Estimates for ideal, clean interfaces

B2 ErMg(110)/tetragonal BaWO<sub>4</sub>(101) stack / estimated r2SCAN+rVV10 (remark: this method failed a lab check: work of separation) / interface separation energy: 1 J/m^2
Immm V3B4(112) on Im-3m W(110) / estimated r2SCAN+rVV10 / interface separation energy: 5.76 J/m^2
P42/mnm MgTa2O6(100) on Fm-3m CaTe(100) / estimated r2SCAN+rVV10 / interface separation energy: 0.91 J/m^2
cubic YMg(100)/cubic RbI(110) stack / estimated r2SCAN+rVV10 (remark: this method failed a lab check: work of separation) / interface separation energy: 0.42 J/m^2
cubic TmAu(110)/C49 ZrSi<sub>2</sub>(021) stack / estimated r2SCAN+rVV10 / interface separation energy: 2.47 J/m^2
cubic Mg<sub>2</sub>Sn(111)/tetragonal CsN<sub>3</sub>(110) stack / estimated r2SCAN+rVV10 / interface separation energy: 0.26 J/m^2
Im-3m Mo(100) on I4/mcm KInTe2(211) / estimated r2SCAN+rVV10 (remark: this method failed a lab check: work of separation) / interface separation energy: 2.23 J/m^2
cubic CoSi(100)/trigonal Ag<sub>2</sub>F(01-11) stack / estimated r2SCAN+rVV10 / interface separation energy: 1.96 J/m^2
cubic HoTl(110)/tetragonal Ti<sub>3</sub>Ge(110) stack / estimated r2SCAN+rVV10 / interface separation energy: 2.42 J/m^2
hexagonal Be(0001)/rhombohedral Bi(0001) stack / estimated r2SCAN+rVV10 / interface separation energy: 0.74 J/m^2
P21/m HfSe3(001) on Ia-3 Ho2O3(110) / estimated r2SCAN+rVV10 / interface separation energy: 0.49 J/m^2
R-3m KPrS2(10-14) on Fm-3m SrS(100) / estimated r2SCAN+rVV10 / interface separation energy: 0.87 J/m^2
orthorhombic Nb<sub>3</sub>B<sub>4</sub>(001)/orthorhombic NiSi(001) stack / estimated r2SCAN+rVV10 / interface separation energy: 4.08 J/m^2
AlB2-type YSi<sub>2</sub>(10-10)/tetragonal V<sub>3</sub>B<sub>2</sub>(201) stack / estimated r2SCAN+rVV10 / interface separation energy: 3.38 J/m^2
fcc Pd(111)/stannite Ag<sub>2</sub>ZnSnS<sub>4</sub>(001) stack / estimated r2SCAN+rVV10 (remark: this method failed a lab check: work of separation) / interface separation energy: 1.4 J/m^2
cubic TaN(100)/cubic BaF<sub>2</sub>(111) stack / estimated r2SCAN+rVV10 (remark: this method failed a lab check: work of separation) / interface separation energy: 0.9 J/m^2
P4/mmm TiAlN2(001) [rock salt (100)] on P-3m1 Sc2C(0001) / estimated r2SCAN+rVV10 / interface separation energy: 2.4 J/m^2
tetragonal Sn(101)/hexagonal TlInS<sub>2</sub>(0001) stack / estimated r2SCAN+rVV10 (remark: this method failed a lab check: work of separation) / interface separation energy: 0.39 J/m^2
β′-TaRu(111)/tetragonal InGaP<sub>2</sub>(100) [zincblende (110)] stack / estimated r2SCAN+rVV10 (remark: this method failed a lab check: work of separation) / interface separation energy: 2.85 J/m^2
P41212 SiO2(100) on R-3c AlF3(10-14) / estimated r2SCAN+rVV10 / interface separation energy: 2.54 J/m^2
Tl(0001) on a Mo<sub>2</sub>C(111) substrate / estimated r2SCAN+rVV10 (remark: this method has passed no lab check, and failed one on pairs that react) / work of interfacial separation per unit area: 1.93 J/m^2
α-Pt<sub>2</sub>Si(100)/hexagonal InGaO<sub>3</sub>(11-20) stack / estimated r2SCAN+rVV10 (remark: this method failed a lab check: work of separation) / interface separation energy: 1.82 J/m^2
cubic HfB<sub>12</sub>(110)/bcc Na(110) stack / estimated r2SCAN+rVV10 / interface separation energy: 1.93 J/m^2
P63/mmc Ru(10-11) on I41/amd YVO4(100) / estimated r2SCAN+rVV10 (remark: this method failed a lab check: work of separation) / interface separation energy: 1.14 J/m^2
P63/mmc Ti2AlC(0001) on I-42m V3S(101) / estimated r2SCAN+rVV10 / interface separation energy: 3.84 J/m^2
hexagonal Hf<sub>3</sub>Al<sub>3</sub>C<sub>5</sub>(0001)/cubic Rb<sub>2</sub>O(111) stack / estimated r2SCAN+rVV10 (remark: this method failed a lab check: work of separation) / interface separation energy: 0.54 J/m^2
rhombohedral Ga<sub>2</sub>O<sub>3</sub>(10-11)/trigonal BeF<sub>2</sub>(10-10) stack / estimated r2SCAN+rVV10 / interface separation energy: 1.39 J/m^2
rock-salt HoS(100)/orthorhombic LaInO<sub>3</sub>(100) stack / estimated r2SCAN+rVV10 (remark: this method failed a lab check: work of separation) / interface separation energy: 1.69 J/m^2
I4/mmm Pt2Si(101) on P63/m Nb3Se4(10-10) / estimated r2SCAN+rVV10 / interface separation energy: 1.54 J/m^2
Fm-3m Co2FeSi(111) on Fd-3m Ge(111) / estimated r2SCAN+rVV10 (remark: this method failed a lab check: work of separation) / interface separation energy: 3.34 J/m^2
TiSi<sub>2</sub>(010) [Cmcm]/hexagonal Nb<sub>4</sub>AlC<sub>3</sub>(0001) stack / estimated r2SCAN+rVV10 / interface separation energy: 4.32 J/m^2
Fm-3m NiSi2(111) on F-43m BAs(111)B / estimated r2SCAN+rVV10 (remark: this method failed a lab check: work of separation) / interface separation energy: 1.84 J/m^2